Estimated by a model fitted to DFT

When a MnPd(001)/VRh3(110) stack is calculated with ML-predicted r²SCAN+rVV10, the work of separation is 4.28 J/m². When P3121 IrGe4(0001) on P63/mmc Hf(0001) is calculated with ML-predicted r²SCAN+rVV10, the work of separation is 3.98 J/m². We ran ML-predicted r²SCAN+rVV10 on Pm-3m VTc(110) on P63/mmc LiO(11-20) (remark: this method failed a lab check: work of separation) and found that its work of separation is 5.59 J/m². When a BaAgP(10-12)/RbYS2(10-14) stack is calculated with ML-predicted r²SCAN+rVV10, the work of separation is 0.68 J/m². When a MnAl(201)/AgCuS(110) stack is calculated with ML-predicted r²SCAN+rVV10 (remark: this method failed a lab check: work of separation), the work of separation is 2.05 J/m². We ran ML-predicted r²SCAN+rVV10 on a HfC(100)/Bi12GeO20(100) stack (remark: this method failed a lab check: work of separation) and found that its work of separation is 1.69 J/m². When Au(111)/Ti-terminated Ti5Si3(0001) is calculated with ML-predicted r²SCAN+rVV10 (remark: this method has passed no lab check, and failed one on pairs that react), the work of separation is 3.33 J/m². When a LaMg2(100)/CaHBr(001) stack is calculated with ML-predicted r²SCAN+rVV10 (remark: this method failed a lab check: work of separation), the work of separation is 0.28 J/m².